In place of calculations or measurements, all entries below give a machine-learned model's estimate of what the named method would yield. Some random noise has been added.

Note on Ga at a substitutional site complexed with Al at a substitutional site (Ga_Ge–Al_Ge) in diamond-cubic germanium: binding energy (neutral pair from neutral constituents, positive = bound) with ML-HSE06 is -0.1 eV.
In the ML-r2SCAN+rVV10 description of a film of Pt (001) on Li-terminated LiAlO₂ (101) with S at an areal density of 9.6 nm^-2 at the interface (remark: this method failed a lab check: a work of adhesion's change between two substrates), the interfacial work of separation is 0.6 J/m².
The ML-HSE06 result for the interstitial binding energy (relative to the existing neutral cluster and a distant neutral interstitial, positive if bound) of one N atom in an interstitial position held at a vacancy decorated with three In on adjacent substitutional sites in α-germanium is about 4.13 eV.
Q: What is the ML-HSE06 binding energy E_b (neutral defects, energy released on pairing) for In on Ge's site next to interstitial Mn in diamond-cubic Ge (Fd-3m)? A: 1.3 eV.
Using ML-HSE06, we find that the Eb (energy cost of separating the pair) for neutral pair from neutral constituents for Cl at the Te position paired with Li at the Cd position (Cl_Te–Li_Cd) in cubic cadmium telluride is 1.9 eV.
The entry for an interface between TiAl₃ and Si (111) containing Sb at a site normally held by Si (remark: an idealized interface) records the ML-r2SCAN interfacial segregation energy (energy at the preferred interface site, taking the semiconductor interior as zero) as about -1.0 eV.
ML-HSE06 puts the binding energy (isolated defects minus complex) for neutral pair from neutral constituents for a nearest-neighbor C_O–N_O pair in beta-Ga2O3 (C2/m) at 0.67 eV.
Note that the ML-r2SCAN bulk-to-interface transfer energy (dopant energy at the best interface site minus that in the semiconductor) for an interstitial Sc atom at the interface of SiGe (110) with an overlayer of RhGa (remark: an idealized interface) is -3.0 eV.
Entry for the P-Li pair (P_Si–Li_Si) in elemental silicon-I: ML-HSE06 pairing energy for neutral pair from neutral constituents (positive means attraction) = 2.3 eV.
The ML-HSE06 binding energy (positive if they attract) (between neutral defects) for Br on O's site next to Li on La's site in hexagonal La2O3 (P-3m1) is about 4.98 eV.
Within ML-HSE06, the E$_b$ (neutral pair from neutral constituents, energy cost of separating the pair) for a Cu–Se defect pair ($\mathrm{Cu_{Ge}}$–$\mathrm{Se_{O}}$) in quartz-type germanium dioxide comes to 1.8 eV.
Next is a Li–Nb defect pair (Li_B–Nbᵢ) in zinc blende BAs, where ML-HSE06 puts the complex binding energy (positive if bound) for neutral defects at about 2.8 eV.
We consider Co (0001) bonded to AlN (10-10) with H at a dose of 1.1e15 cm^-2 in between (remark: not checked against measurements), for which the ML-r2SCAN relaxed film-substrate work of separation is 1.5 J/m².
In ML-HSE06, the binding energy (positive if they attract) (between neutral defects) associated with a complex of an O vacancy defect and a B dopant on a Cu site in cuprite Cu2O is 1.2 eV.
The segregation energy per atom (most stable interface position minus a position inside the semiconductor) that ML-r2SCAN assigns to TiB₂ (AlB2 type) on Si (111) with the Mn_i defect at the interface (remark: an idealized interface) is -1.8 eV.
In the ML-r2SCAN description of the Fe_i defect at the interface of amorphous Tm₀.₉Zn₀.₁O₁.₄₅ on Ge (001) (remark: an idealized interface; a learned potential made the glass), the segregation energy (negative when the best interface site is more stable than a site inside the semiconductor) is -4.3 eV.
ML-r2SCAN dopant segregation energy (positive if the dopant prefers the semiconductor interior to every interface site) for Ni at an interstitial site located at the Ge (110)/Sr₅Ge₃ boundary (remark: an idealized interface): -1.89 eV.
